# Learned estimates of DFT results for possibly hypothetical materials (not calculations)

| Crystal | Space group | System | Theory | Work function [eV] |
|---|---|---|---|---|
| CuGaGeP3 | #122 | (110) face | ML-r2SCAN | 5.23 |